Machine-learning estimates, not calculations

| compound | theory | remark | result |
|---|---|---|---|
| Ga (001) [Cmce]/Li (111) [Im-3m] | estimated r2SCAN+rVV10 | - | work of separation per unit area 2.13 J m⁻² |
| P4/mmm TiAl(110) on R-3m CdCl2(0001) | estimated r2SCAN+rVV10 | this method failed a lab check: work of separation | work of separation per unit area 0.31 J m⁻² |
| ZrNi3 (10-10) [P63/mmc]/HfB2 (11-20) [P6/mmm] | estimated r2SCAN+rVV10 | - | work of separation per unit area 4.91 J m⁻² |
| BaMoO3 (111) [Pm-3m]/NbO (100) [Pm-3m] | estimated r2SCAN+rVV10 | - | work of separation per unit area 2.69 J m⁻² |
| FeAl3Si2 (001) [Pbcn]/NiAs (10-10) [P63/mmc] | estimated r2SCAN+rVV10 | - | work of separation per unit area 2.37 J m⁻² |
| Nb(110) on NiSi(011) (MnP structure) | estimated r2SCAN+rVV10 | this method has passed no lab check, and failed one on pairs that react | interface separation energy 3.83 J m⁻² |
| NiB (111) [Cmcm]/GeS (100) [Pnma] | estimated r2SCAN+rVV10 | this method failed a lab check: work of separation | work of separation per unit area 0.67 J m⁻² |
| ScB2 (10-11) [P6/mmm]/Ni3S2 (10-11) [R32] | estimated r2SCAN+rVV10 | - | work of separation per unit area 2.47 J m⁻² |
| Pmmn Cu3Ge(001) on I41/a SrMoO4(101) | estimated r2SCAN+rVV10 | this method failed a lab check: work of separation | work of separation per unit area 0.52 J m⁻² |
| Co (0001) [P63/mmc]/FeNi3 (100) [Pm-3m] | estimated r2SCAN+rVV10 | - | work of separation per unit area 4.92 J m⁻² |
| Ti (0001)/C-terminated WC (0001) (tungsten carbide type) interface | estimated r2SCAN+rVV10 | this method has passed no lab check, and failed one on pairs that react | interface separation energy 10.04 J m⁻² |
| TaP (001) [I41md]/AgAlS2 (101) [I-42d] | estimated r2SCAN+rVV10 | this method failed a lab check: work of separation | work of separation per unit area 2.64 J m⁻² |